Estimated by a model fitted to DFT

Na2Se(111)/BaWO4(001) interface | ML-r²SCAN+rVV10 | interfacial work of separation 0.44 J m-2
Pt(001)/ZrO2-terminated cubic perovskite-structured BaZrO3(001) | ML-r²SCAN+rVV10 (remark: this method failed a lab check: a work of adhesion's change between two substrates) | interfacial work of separation 1.59 J m-2
Zr(0001)/CoPt(100) interface | ML-r²SCAN+rVV10 | interfacial work of separation 5.47 J m-2
V3B2(201)/CaZrO3(100) interface | ML-r²SCAN+rVV10 (remark: this method failed a lab check: work of separation) | interfacial work of separation 2.6 J m-2
Sr(111)/thortveitite-structured Sc2Si2O7(110) | ML-r²SCAN+rVV10 (remark: this method failed a lab check: a work of adhesion's change between two substrates) | interfacial work of separation 0.78 J m-2
Li2ZrF6(10-10)/Na2Te(110) interface | ML-r²SCAN+rVV10 | interfacial work of separation 0.4 J m-2
TmAu(100)/Ca2PI(10-14) interface | ML-r²SCAN+rVV10 (remark: this method failed a lab check: work of separation) | interfacial work of separation 1.21 J m-2
NiSi2(111)/HfRu(100) interface | ML-r²SCAN+rVV10 | interfacial work of separation 4.63 J m-2